Estimates, from a fitted model

For each compound: ML-estimated C_11 [gigapascals]; ML-estimated linear expansion coefficient [10⁻⁶/K]; ML-estimated volume per atom [Å³]; ML-estimated heat of formation [eV/at.]
FeGdNSb [P4/nmm, No. 129] is 149, 14, 18.05, -0.91
cesium zinc trifluoride is 81, 21, 17.15, -2.86
Fe2O4Se is 133, 13, 12.54, -1.34
Cl13KW2 is 19.3, 33, 26.9, -1.10
Ba0.65La0.35 is 19.2, 17, 53.2, 0.00
CsRbBr2 is 33.0, 43, 40.7, -2.07
gallium vanadate is 223, 7.5, 11.91, -2.29
Cd3F14Sr4 is 138, 18, 14.67, -3.45
Hf5Ga0.5088Sb0.0212Sn3 [P6_3/mcm, No. 193] is 217, 10, 21.3, -0.56
Sm0.94Tm0.06 is 59, 13, 33.0, -0.05
MnAs0.92P0.08 [P63/mmc] is 91, 18, 16.73, -0.30
Fe0.24Ni0.76 is 243, 11, 11.14, -0.11
AsPS4 [I-4, No. 82] is 37.4, 20, 24.2, -0.24
BeCd2GeS2Se3 is 71, 7.9, 23.1, -0.69
Cs3Sb2Br8.22I0.78 is 25.0, 35, 38.8, -1.27
Ca0.09Sr0.91WO4 is 125, 12, 14.27, -2.80
Rb3N is 17.8, 40, 44.1, 0.08
Mg2Ge0.9Si0.1 [Fm-3m, No. 225] is 117, 15, 21.7, -0.35
ClGaP2 is 87, 15, 22.5, -0.63
Ho2S7V2 is 114, 12, 19.87, -1.57
Te2Tm is 102, 14, 28.3, -1.24
DySi4Ir6 is 398, 8, 14.64, -0.82
Ge13Ir3 is 202, 12, 17.30, -0.20
As2OsS is 213, 9, 17.97, -0.39
Li1.804Ag0.08Ni0.0384O is 152, 21, 8.94, -1.91
SSb is 47.8, 20, 25.5, -0.27
BaTi3.2V0.8O9 is 202, 7.6, 12.18, -3.21
Cd3F21K3Mg2Sn2 is 94, 16, 14.45, -2.92
Yb0.94Nd0.06 is 27.5, 25, 40.5, -0.04
Gd0.2Y0.8CoGa5 is 179, 14, 17.30, -0.47
CaEuH7Rb2 is 50, 23, 17.56, -0.49
HoMnMo is 159, 10, 18.65, -0.05